Estimates from a network trained on simulations for materials that may not exist.

At the ML-r²SCAN+rVV10 level, monoclinic Zr3Ge2P10O25 [Cc] shows a shear modulus G of 18.9 GPa.